Estimated by a model fitted to DFT

| formula | space group | system | functional | remark | result |
|---|---|---|---|---|---|
| monoclinic HfO2 | P21/c, monoclinic | vacancy-chromium pair (V_O–Cr_i) | ML-predicted HSE06 | shallow levels aren't counted | E(+5/+6) - E_VBM 0.64 eV |
| quartz (SiO2) | P3221, trigonal | gallium-sodium pair (Ga_O–Na_Si) | surrogate HSE06 | shallow levels aren't counted | E(+1/+2) - E_VBM 2.29 eV |
| cubic Cu2O | Pn-3m, cubic | zirconium-hydrogen pair (Zr_Cu–H_i) | surrogate HSE06 | shallow levels aren't counted | E(0/+1) - E_VBM 0.65 eV |
| beta-Ga2O3 | - | sulfur-cobalt pair (S_O–Co_i) | ML-HSE06 | shallow levels aren't counted | E(+4/+6) - E_VBM 0.69 eV |
| wurtzite GaN | - | iron-gallium pair (Fe_i–Ga_i) | ML-HSE06 | shallow levels aren't counted | E(+1/+2) - E_VBM 2.13 eV |
| cubic Sc2O3 | - | tungsten-chromium pair (W_Sc–Cr_i) | estimated HSE06 | shallow levels aren't counted | E(+5/+6) - E_VBM 1.18 eV |
| 3C-SiC | - | chlorine-nitrogen pair (Cl_C–N_C) | ML-HSE06 | shallow levels aren't counted | E(+2/+3) - E_VBM 1.2 eV |
| diamond (C) | - | indium-magnesium pair (In_C–Mg_C) | ML-estimated HSE06 | shallow levels aren't counted | E(+1/+2) - E_VBM 0.43 eV |